Learned estimates of DFT results for materials that may not exist.

According to ML-r2SCAN, Al alloyed with Cl (T = 500 K) has a grain-boundary segregation free energy ΔG_seg of -1.42 eV.

According to ML-r2SCAN, Ti alloyed with In (T = 850 K) has a grain-boundary segregation free energy ΔG_seg of -0.23 eV.

According to ML-r2SCAN, Ca in Cu at 500 K has a grain-boundary segregation free energy ΔG_seg of -1.39 eV.

According to ML-r2SCAN, Ni alloyed with Zr (T = 650 K) has a grain-boundary segregation free energy ΔG_seg of -1.13 eV.

At the ML-r2SCAN level, Ir alloyed with Pt (T = 600 K) shows a grain-boundary segregation free energy ΔG_seg of -0.32 eV.

According to ML-r2SCAN, C in hcp Co at 900 K has a grain-boundary segregation free energy ΔG_seg of -0.54 eV.

According to ML-r2SCAN, Ru alloyed with Ta (T = 800 K) has a grain-boundary segregation free energy ΔG_seg of -0.25 eV.

At the ML-r2SCAN level, Ti alloyed with Nb (T = 400 K) shows a grain-boundary segregation free energy ΔG_seg of -0.25 eV.